These calculated values have been blurred a little, so none is exact

When a single Si atom replacing Hf and an interstitial N atom side by side in monoclinic HfO2 in P21/c is calculated with approximate HSE06 (remark: N_i can rearrange into a lower defect), the binding energy (attraction positive) for Si_Hf(+1) + N_i(+3) + h⁺ → Si_Hf–N_i(+5) is 2.52 eV.
We ran approximate HSE06 on the Si vacancy beside a Ga atom occupying a Si site in 4H-SiC in P63mc (remark: Ga_Si–v_Si can rearrange into a lower defect; v_Si can rearrange into a lower defect) and found that its binding energy associated with Ga_Si(-1) + v_Si(-1) → Ga_Si–v_Si(-2) is -0.49 eV.